This document contains no calculations or measurements, only machine-learned estimates of what each named method would give. Some random noise has been added.

[ML-predicted r2SCAN] The impurity-modified work of separation for Sn(100) on SnO2(101) (rutile structure) with 6.4 Cr atoms per square nanometre between them (remark: not checked against measurements) is 0.57 J/m².
Method: ML-predicted HSE06; property: sequential binding energy (energy with which the preformed neutral cluster holds one further neutral interstitial); structure: an extra Cl atom between lattice sites bound to a vacant site bordered by four Al in substitutional positions in Ge (Fd-3m); value: 5.1 eV.
For the total cluster binding energy for a monovacancy with three In and one B substituted in its first shell in Si (remark: all defects neutral), the ML-predicted HSE06 value is 5.8 eV.
The entry for the Al_Ge substitutional defect adjacent to the B interstitial in Ge (Fd-3m) (remark: all defects neutral) records the ML-predicted HSE06 pair binding energy as 0.7 eV.
According to ML-predicted HSE06, the neutral complex binding energy for the Sc-on-In substitution next to a single Nb atom replacing In in In2O3 equals 0.5 eV.
[ML-predicted HSE06] The interstitial-to-cluster binding energy for a single Cl interstitial bound to the N2V cluster in germanium (remark: all defects neutral) is 4.1 eV.
What does ML-predicted HSE06 give for the vacancy-dopant cluster binding energy (amount by which the neutral cluster lies below all its isolated neutral parts) of a vacant site bordered by one Se and three Sb in substitutional positions in Si? 7.25 eV.
The ML-predicted r2SCAN+rVV10 value of the work of separation for Cu(001)/RuO2(100) (rutile structure) with 1.3e15 atoms/cm² of H between film and substrate (remark: this method has passed no lab check, and failed one on pairs that react) is 2.0 J/m².
Density functional theory with ML-predicted r2SCAN+rVV10 puts the separation energy per unit area (after relaxation, impurity kept on the side that minimizes the energy) for a film of TiN(001) on CoSi(110) (FeSi structure) with Cl at a coverage of 0.54 ML at the interface (remark: this method has passed no lab check, and failed one on pairs that react) at 1.64 J/m².
For the NiAl(110)/LaAlO3(10-10) (rhombohedral perovskite structure) boundary decorated with H at a coverage of 1/4 ML (remark: not checked against measurements), ML-predicted r2SCAN gives the work of adhesion (energy per area to part the interface into relaxed surfaces, leaving the impurity where the energy is lower) as about 0.5 J/m2.
The ML-predicted r2SCAN number for the segregation energy (minimum dopant energy over interface sites minus its energy within the semiconductor) of interstitial Co at the Nb (bcc)/SiGe(001) interface (remark: an idealized interface) is -2.45 eV.
